Surrogate-model predictions (not first-principles results).

Task: estimate the ML-HSE06 + SOC result for the interface of In0.1875Al0.125Ga0.6875As with In0.75Ga0.25As0.1875P0.8125, coherently strained to (001)-oriented InP.
Answer: estimated first layer's gap 0.8 eV

Q: What does ML-HSE06 + SOC give for the interface of GaAs0.875P0.125 with AlAs, coherently strained to (001)-oriented InP?
A: The estimated first layer's gap is 0.7 eV.

Task: estimate the ML-HSE06 + SOC result for the interface of In0.125Ga0.875As with In0.5Ga0.5As0.125P0.875, coherently strained to (110)-oriented GaAs.
Answer: estimated first layer's gap 1.1 eV

Q: What does ML-HSE06 + SOC give for the interface of Mg0.3125Zn0.6875O with In0.1875Ga0.8125N, coherently strained to (0001)-oriented GaN?
A: The estimated first layer's gap is 3.2 eV.

Task: estimate the ML-HSE06 + SOC result for the interface of In0.4375Al0.1875Ga0.375P with MgS0.4375Se0.1875Te0.375, coherently strained to (001)-oriented InP.
Answer: estimated first layer's gap 1.6 eV

Q: What does ML-HSE06 + SOC give for the interface of GaAs with GaAs0.3125Sb0.6875, coherently strained to (001)-oriented GaAs0.357Sb0.643?
A: The estimated first layer's gap is 0.49 eV.

Task: estimate the ML-HSE06 + SOC result for the interface of Zn0.1875Cd0.8125S0.9375Se0.0625 with In0.9375Al0.0625As0.875P0.125, coherently strained to (110)-oriented GaSb.
Answer: estimated first layer's gap 1.5 eV

Task: estimate the ML-HSE06 + SOC result for the interface of In0.8125Ga0.1875As with AlSb, coherently strained to (110)-oriented GaAs.
Answer: estimated first layer's gap 0.45 eV

Q: What does ML-HSE06 + SOC give for the interface of Hg0.5625Cd0.4375Te with Hg0.3125Cd0.6875Te, coherently strained to (001)-oriented CdTe?
A: The estimated first layer's gap is 0.26 eV.

Task: estimate the ML-HSE06 + SOC result for the interface of In0.375Al0.625As0.75Sb0.25 with In0.75Al0.25As0.75P0.25, coherently strained to (001)-oriented In0.8125Ga0.1875As.
Answer: estimated first layer's gap 1.2 eV

Q: What does ML-HSE06 + SOC give for Zn0.6875Mg0.3125Se/AlAs on MgS(001)?
A: The estimated first layer's gap is 2.6 eV.

Task: estimate the ML-HSE06 + SOC result for InAs0.1875P0.8125/In0.125Al0.625Ga0.25As0.375Sb0.625 on AlAs0.625Sb0.375(110).
Answer: estimated first layer's gap 1.2 eV

Task: estimate the ML-HSE06 + SOC result for GaP/In0.0625Al0.9375P on GaAs(001).
Answer: estimated first layer's gap 1.5 eV

Task: estimate the ML-HSE06 + SOC result for the interface of AlN with Mg0.125Cd0.125Zn0.75O, coherently strained to (0001)-oriented Al0.625Ga0.375N.
Answer: estimated first layer's gap 5.1 eV

Q: What does ML-HSE06 + SOC give for the interface of In0.4375Ga0.5625As0.9375Sb0.0625 with Al0.5625Ga0.4375Sb, coherently strained to (110)-oriented GaSb?
A: The estimated first layer's gap is 0.18 eV.

Q: What does ML-HSE06 + SOC give for In0.125Al0.75Ga0.125As/In0.5Al0.5As0.0625P0.9375 on In0.3125Al0.6875P(001)?
A: The estimated first layer's gap is 1.8 eV.

Q: What does ML-HSE06 + SOC give for the interface of Al0.25Ga0.75As0.5625P0.1875Sb0.25 with Zn0.375Cd0.625S, coherently strained to (110)-oriented Si?
A: The estimated first layer's gap is 0.8 eV.

Task: estimate the ML-HSE06 + SOC result for the interface of InAs with Al0.3125Ga0.6875As0.875P0.125, coherently strained to (001)-oriented GaAs.
Answer: estimated first layer's gap 0.34 eV

Task: estimate the ML-HSE06 + SOC result for the interface of Zn0.1875Mg0.8125Se with AlAs, coherently strained to (001)-oriented GaAs.
Answer: estimated first layer's gap 3.1 eV

Q: What does ML-HSE06 + SOC give for the interface of Zn0.625Cd0.375Se with In0.5Al0.5As0.875Sb0.125, coherently strained to (001)-oriented InP?
A: The estimated first layer's gap is 1.8 eV.

Q: What does ML-HSE06 + SOC give for the interface of Si0.125Ge0.875 with AlAs, coherently strained to (001)-oriented InP?
A: The estimated first layer's gap is 0.37 eV.

Q: What does ML-HSE06 + SOC give for ZnSe/Al0.75Ga0.25As0.625Sb0.375 on GaAs(001)?
A: The estimated first layer's gap is 2.3 eV.

Task: estimate the ML-HSE06 + SOC result for the interface of In0.5Ga0.5Sb with Al0.125Ga0.875Sb, coherently strained to (001)-oriented GaAs0.3125Sb0.6875.
Answer: estimated first layer's gap 0.32 eV

Task: estimate the ML-HSE06 + SOC result for GaP0.3125Sb0.6875/Hg0.3125Cd0.6875S on GaP(001).
Answer: estimated first layer's gap 0.53 eV

Q: What does ML-HSE06 + SOC give for the interface of In0.0625Ga0.9375As with In0.0625Al0.3125Ga0.625P, coherently strained to (001)-oriented GaP?
A: The estimated first layer's gap is 1.3 eV.

Q: What does ML-HSE06 + SOC give for the interface of In0.5Ga0.5P with Zn0.875Cd0.125Se, coherently strained to (001)-oriented GaAs?
A: The estimated first layer's gap is 1.9 eV.

Q: What does ML-HSE06 + SOC give for the interface of AlAs0.625Sb0.375 with In0.9375Al0.0625As, coherently strained to (110)-oriented GaP0.25Sb0.75?
A: The estimated first layer's gap is 1.5 eV.

Q: What does ML-HSE06 + SOC give for the interface of In0.0625Al0.9375As0.5P0.5 with In0.1875Al0.8125As0.6875Sb0.3125, coherently strained to (110)-oriented InAs?
A: The estimated first layer's gap is 0.9 eV.

Task: estimate the ML-HSE06 + SOC result for the interface of Hg0.6875Cd0.0625Mg0.25S0.875Se0.125 with In0.5Al0.1875Ga0.3125P, coherently strained to (110)-oriented GaAs.
Answer: estimated first layer's gap 1.1 eV

Task: estimate the ML-HSE06 + SOC result for the interface of In0.375Ga0.625As with In0.5625Al0.4375P, coherently strained to (001)-oriented Al0.0625Ga0.9375As.
Answer: estimated first layer's gap 0.8 eV

Task: estimate the ML-HSE06 + SOC result for the interface of In0.1875Ga0.8125As0.3125P0.6875 with GaAs, coherently strained to (001)-oriented GaAs.
Answer: estimated first layer's gap 1.8 eV

Q: What does ML-HSE06 + SOC give for the interface of Al0.75Ga0.25P with In0.3125Al0.6875As, coherently strained to (001)-oriented AlAs0.875Sb0.125?
A: The estimated first layer's gap is 1.7 eV.